orthorhombic Mg$_{6}$AlIn$_{2}$Ag$_{2}$Pd (#42) / ML-r2SCAN / interband ε$_{2}$ at 1.5 eV: 33.0
monoclinic Al$_{5}$Cu$_{2}$Ge$_{5}$ (#12) / ML-r2SCAN / lowest free-carrier plasma energy: 3.25 eV